Values estimated by a neural network for materials that may not exist (not first-principles results):

Compound & Functional & Remark & Refractive index at 633 nm \\
\hline
amorphous Sn66V13Al14In7 oxide & ML-r2SCAN with HSE06's shift & a learned potential made the glass; this method failed a lab check & 2.038 \\
amorphous B52Y39Cr9 oxide & ML-r2SCAN with HSE06's shift & a learned potential made the glass; this method failed a lab check & 1.807 \\
Al0.54Si0.35Ge0.11O1.73 glass & ML-r2SCAN with HSE06's shift & a learned potential made the glass; this method failed a lab check & 1.601 \\
W0.54Al0.27Zr0.19O2.41 glass & ML-r2SCAN with HSE06's shift & a learned potential made the glass; this method failed a lab check & 1.860 \\
Zn0.61Ge0.2W0.15In0.04O1.52 glass & ML-r2SCAN with HSE06's shift & a learned potential made the glass; this method failed a lab check & 1.946 \\
amorphous Si52Hf42Ag6 oxide & ML-r2SCAN with HSE06's shift & a learned potential made the glass; this method failed a lab check & 1.751 \\
silicon yttrium oxynitride glass (Si0.7Y0.3O0.776N0.716) & ML-r2SCAN with HSE06's shift & a learned potential made the glass; this method failed a lab check & 1.919 \\
Si0.57Y0.22Hf0.21O1.89 glass & ML-r2SCAN with HSE06's shift & a learned potential made the glass; this method failed a lab check & 1.720 \\
amorphous Cu46Ti40Ta14 oxide & ML-r2SCAN with HSE06's shift & a learned potential made the glass; this method failed a lab check & 2.255 \\
titanium silicon oxynitride glass (Ti0.6Si0.4O0.839N0.774) & ML-r2SCAN with HSE06's shift & a learned potential made the glass; this method failed a lab check & 2.376 \\
BAlOx glass (B:Al = 86:14) & ML-r2SCAN with HSE06's shift & a learned potential made the glass; this method failed a lab check & 1.482 \\
Nb0.55Pb0.45O1.82 glass & ML-r2SCAN with HSE06's shift & a learned potential made the glass; this method failed a lab check & 2.224 \\
Y0.49H0.43N0.08 glass (ρ = 2.264 g/cm³) & ML-r2SCAN with HSE06's shift & a learned potential made the glass; this method failed a lab check & 2.436 \\
Ga0.33Sn0.28Si0.22In0.17O1.75 glass & ML-r2SCAN with HSE06's shift & a learned potential made the glass; this method failed a lab check & 1.876 \\
amorphous Ta36Mg31Co27Te6 oxide & ML-r2SCAN with HSE06's shift & a learned potential made the glass; this method failed a lab check & 1.984 \\
Mg0.44Hf0.32Al0.24O1.44 glass & ML-r2SCAN with HSE06's shift & a learned potential made the glass; this method failed a lab check & 1.841 \\
Al0.85Si0.09La0.06Ox glass & ML-r2SCAN with HSE06's shift & a learned potential made the glass; this method failed a lab check & 1.687 \\
Si0.43Al0.37Hf0.2O1.81 glass & ML-r2SCAN with HSE06's shift & a learned potential made the glass; this method failed a lab check & 1.664 \\
Si0.46Ca0.43Nb0.11O1.63 glass & ML-r2SCAN with HSE06's shift & a learned potential made the glass; this method failed a lab check & 1.704 \\
Si0.43Ti0.25B0.22Al0.1O1.84 glass & ML-r2SCAN with HSE06's shift & a learned potential made the glass; this method failed a lab check & 1.661 \\
amorphous Mo67Ba33 oxynitride with 33% N & ML-r2SCAN with HSE06's shift & a learned potential made the glass; this method failed a lab check & 2.099 \\
amorphous Na43Mo27C30 at 3.429 g/cm³ & ML-r2SCAN with HSE06's shift & a learned potential made the glass; this method failed a lab check & 2.603 \\
glassy Ta0.91Si0.06Hf0.03 (ρ = 3.424 g/cm³) & ML-r2SCAN with HSE06's shift & a learned potential made the glass; this method failed a lab check & 2.78 \\
amorphous Te48La34Si18 oxide & ML-r2SCAN with HSE06's shift & a learned potential made the glass; this method failed a lab check & 1.979 \\
amorphous Cr92Sn4Zn4 oxide & ML-r2SCAN with HSE06's shift & a learned potential made the glass; this method failed a lab check & 1.958 \\
Ca0.51W0.49O1.98 glass & ML-r2SCAN with HSE06's shift & a learned potential made the glass; this method failed a lab check & 1.851 \\
amorphous La58Zr33Ta9 oxide & ML-r2SCAN with HSE06's shift & a learned potential made the glass; this method failed a lab check & 2.101 \\
amorphous Al68Zr32 oxynitride with 40% N & ML-r2SCAN with HSE06's shift & a learned potential made the glass; this method failed a lab check & 2.110 \\
amorphous Ta75Si25 oxide & ML-r2SCAN with HSE06's shift & a learned potential made the glass; this method failed a lab check & 1.939 \\
Si0.68B0.23Zn0.05La0.04O1.82 glass & ML-r2SCAN with HSE06's shift & a learned potential made the glass; this method failed a lab check & 1.498 \\
Zr0.8Ta0.2Ox glass & ML-r2SCAN with HSE06's shift & a learned potential made the glass; this method failed a lab check & 2.196 \\
P0.61Ta0.23Al0.16O2.34 glass & ML-r2SCAN with HSE06's shift & a learned potential made the glass; this method failed a lab check & 1.658 \\